Estimates, from a fitted model

# ML-estimated bandgap [eV]; ML-estimated mean atomic volume [Å³ per atom]
Rb3Ta2AsSe11: 1.53 29.1
Mg<sub>0.25</sub>Mn<sub>0.75</sub>O: 3.89 10.58
Ba<sub>3</sub>HgS<sub>4</sub>: 2.63 29.4
Ge0.3Te0.2Pb0.8Se0.7: 0.49 28.5
Ga(BiO2)3: 2.88 15.08
Cr<sub>0.6</sub>Hf<sub>0.4</sub>F<sub>3.4</sub> (Pm-3m): 4.07 14.67
Na3TaS3Se: 2.85 24.2
Sn0.75Pb0.25Se0.87I0.03S0.1 (Pnma): 0.84 27.4
Cs<sub>2.26</sub>Mn<sub>2.74</sub>TeO<sub>6</sub>: 2.82 18.88
LiBiSI2: 1.17 29.8
Hg<sub>0.06</sub>Cd<sub>0.94</sub>S (P6<sub>3</sub>mc): 2.23 25.1
V<sub>3</sub>NaSr<sub>4</sub>O<sub>12</sub> (Im-3m): 3.31 14.34
Ag<sub>1.6</sub>Cu<sub>0.4</sub>S: 1.25 18.58
Zn5.3GaSn0.7Se8: 2.00 23.8
Cu2GeS1.7Se1.3: 1.36 19.88
GeSe<sub>0.5</sub>Te<sub>1.5</sub>O<sub>6</sub>: 4.29 14.30
Pb0.95Sn0.06Se0.94Te0.05: 0.17 28.9
Rb<sub>0.25</sub>K<sub>0.75</sub>Cu<sub>3</sub>S<sub>2</sub>: 1.47 18.64
PbO<sub>0.01</sub>S<sub>0.99</sub> (Fm-3m): 0.40 26.1
CaIn<sub>0.3</sub>Ga<sub>1.7</sub>Te<sub>4</sub>: 1.04 31.2
CaZrO0.12Se2.88: 1.40 24.2
Cl3 Ir1 Te6: 1.12 29.0
Pb<sub>0.2</sub>Ba<sub>0.8</sub>S: 2.46 30.8
Mn<sub>0.84</sub>Ag<sub>0.16</sub>Se (Fm-3m): 1.76 21.6